Estimates for ideal, clean interfaces

I4$_{1}$/amd Sn(100) covered by C2/m Pt$_{3}$Si(11-1); estimated r²SCAN+rVV10; work of separation: 2.5 J/m²
Fd-3m LaRh$_{2}$(100) covered by P6/mmm NbAu$_{2}$(10-10); estimated r²SCAN+rVV10; work of separation: 4.1 J/m²
P6$_{3}$/mmc Nb$_{2}$AlC(10-10) covered by P4/mmm NbRu(101); estimated r²SCAN+rVV10; work of separation: 3.7 J/m²
Bi(0001)/TiO$_{2}$(001) (anatase type) stack; estimated r²SCAN+rVV10 (remark: this method failed a lab check: a work of adhesion's change between two substrates); work of separation: 0.3 J/m²
Sr(111)/Al-terminated aluminium diboride-type AlB$_{2}$(0001) stack; estimated r²SCAN+rVV10 (remark: this method has passed no lab check, and failed one on pairs that react); work of separation: 1.4 J/m²
P3$_{1}$21 GeO$_{2}$(10-11) covered by Pnma InSbS$_{3}$(001); estimated r²SCAN+rVV10; work of separation: 0.4 J/m²
P-4m2 AlInAs$_{2}$(100) [zincblende (110)] covered by C222$_{1}$ Y$_{3}$TaO$_{7}$(100); estimated r²SCAN+rVV10; work of separation: 1 J/m²
Pnnm RuP$_{2}$(001) covered by Im-3m Mo(110); estimated r²SCAN+rVV10 (remark: this method failed a lab check: work of separation); work of separation: 4 J/m²
C2/m TiO(201) covered by Fm-3m Ag(100); estimated r²SCAN+rVV10; work of separation: 1.7 J/m²
Pnma MoGe$_{2}$(001) covered by P6/mmm NbB$_{2}$(0001); estimated r²SCAN+rVV10; work of separation: 4.4 J/m²
Fd-3m ZnAl$_{2}$O$_{4}$(100) covered by I4/mmm Sr$_{2}$TiO$_{4}$(001); estimated r²SCAN+rVV10; work of separation: 2 J/m²
Fd-3m Ge(111) covered by F-43m BAs(111)A; estimated r²SCAN+rVV10; work of separation: 2.1 J/m²
I-42d ZnGeP$_{2}$(110) covered by R-3c LaCuO$_{3}$(10-14); estimated r²SCAN+rVV10 (remark: this method failed a lab check: work of separation); work of separation: 2.7 J/m²
Fm-3m ThO$_{2}$(111) covered by P6$_{3}$mc CdS(10-10); estimated r²SCAN+rVV10; work of separation: 0.9 J/m²
Pnnm OsSb2(110) on P-4m2 CdZnTe2(112) [zincblende (110)]; estimated r²SCAN+rVV10; work of separation: 0.5 J/m²
Fm-3m LiBr(100) covered by I4/mmm Ba$_{2}$PbO$_{4}$(001); estimated r²SCAN+rVV10; work of separation: 0.5 J/m²
Fe(110)/B-terminated aluminium diboride-type VB$_{2}$(0001) stack; estimated r²SCAN+rVV10 (remark: this method has passed no lab check, and failed one on pairs that react); work of separation: 5.1 J/m²
Immm Li2PdO2(001) on P63/mmc WSe2(0001); estimated r²SCAN+rVV10; work of separation: 0.3 J/m²
P-3m1 SrMg$_{2}$Bi$_{2}$(0001) covered by F-43m CuI(111)A; estimated r²SCAN+rVV10; work of separation: 0.6 J/m²
Os(0001)/FeB-type TiSi(110) stack; estimated r²SCAN+rVV10 (remark: this method has passed no lab check, and failed one on pairs that react); work of separation: 4.1 J/m²
Pm-3m HoTl(110) on P6/mmm YSi2(10-11); estimated r²SCAN+rVV10; work of separation: 1.8 J/m²
Cmc2$_{1}$ BaZnF$_{4}$(010) covered by Pm-3m Ca$_{3}$SnO(110); estimated r²SCAN+rVV10; work of separation: 0.7 J/m²
I-4 Cu$_{2}$ZnGeTe$_{4}$(001) covered by F-43m LiAlSi(100); estimated r²SCAN+rVV10; work of separation: 1.8 J/m²
Pm-3m ScPt(110) covered by Fm-3m LaTe(100); estimated r²SCAN+rVV10; work of separation: 1.1 J/m²